# Values estimated by a neural network for known or invented materials (not simulated directly)

Compound  Symmetry  Functional  Predicted direct band gap [eV]
Ra4OH6  P42/nmc  ML-hybrid DFT (HSE06)  3.3
Mg2Cd2Cu4CS10  P21  ML-hybrid DFT (HSE06)  2.2
MgS2  Pna2_1  ML-HSEsol  3.6
Sb(BO3)(SeO3)  P31c  ML-r2SCAN+rVV10  3.8
Cs2W2O7  P21/c  ML-DFT (r2SCAN)  3.2
La2Mg3Fe4Mo8O31  C2  ML-r2SCAN+U  1.2
As3PTe6  Cm  ML-hybrid DFT (HSE06)  0.7
Rb4Na2Cu3P6O21  Cmc2_1  ML-hybrid DFT (HSE06)  3.9
Zn(NH3)2CO3  P2_1/c  ML-r2SCAN+U+rVV10  5.0
K2LiTaO4  I-4  ML-DFT (r2SCAN)  5.1
Na2MnCr3B2F19  P1  ML-hybrid DFT (HSE06)  3.4
Ba2Sr2CdHgSb2P2  Cmc2_1  ML-r2SCAN+rVV10  0.6
RuO(AsO4)  Pna2_1  ML-hybrid DFT (HSE06)  2.1
gallium molybdate (Ga2Mo3O12)  R-3  ML-hybrid DFT (HSE06)  5.3
NaLaTeS  R3m  ML-r2SCAN+rVV10  2.5
C10H20N2O2  P-1  ML-r2SCAN+rVV10  5.1